Surrogate-model predictions for real and hypothetical materials (not calculations).

crystal	space group	method	B/G
CH8BiLiN2O	C2/c	ML-r2SCAN+rVV10	2.26